ML-r²SCAN+U gives Fe2TiZn6 (Pca21) a ΔH$_{f}$ of -0.08 eV atom⁻¹.